Estimates, from a fitted model

Columns: ML-estimated enthalpy of formation ΔH_f [eV/atom]; ML-estimated thermal conductivity λ [W/(m K)]; ML-estimated Debye temperature θ_D [kelvin]; ML-estimated melting temperature [K]; ML-estimated bulk modulus [GPa]
GaIr3 | -0.22 13.4 264 1800 291
InIS | -0.67 1.25 149 940 18.8
samarium ditelluride | -1.39 16.6 207 1700 62
TiAg2Te3 | -0.43 0.50 152 990 36.4
LiP6 | -0.22 4.85 374 820 31.9
Cs2Ag3P8S3N17 | -0.30 2.57 363 1000 56
PbC | 0.92 33.5 251 1000 92
FeCu2O4 | -1.07 4.18 413 1200 140
Na3AuO3 (P42/mnm) | -1.25 2.18 297 990 47.0
ZnBi2F8 | -2.42 0.95 274 950 65
TiAl13 | -0.14 33.1 463 1000 80
CdAu2S4 | -0.23 1.66 183 950 50
Sr(HO)2 | -2.01 8.1 337 1000 31.8
As3Al2 | -0.45 5.9 343 1200 65
Cs3Cl2 | -1.79 0.67 108 750 10.7
Tl9ZnFe3Cl17 | -1.16 0.50 147 660 21.5